{"formula": "ordered MgI₀.₅Cl₁.₅", "sg": "R3̄m", "case": "missing Mg atom (VMg), in the growth that favours it most", "xc": "ML-r2SCAN+rVV10 with HSE06 band edges", "remark": "further charges may be stable", "defect formation energy E^f for a mid-gap Fermi level [eV]": 1.28}
{"formula": "film of CoAl (110) on B-terminated TiB₂ (0001) (aluminium diboride type)", "xc": "ML-r2SCAN+rVV10", "remark": "this method failed a lab check", "ideal work of separation (W_sep) [J/m^2]": 4.61}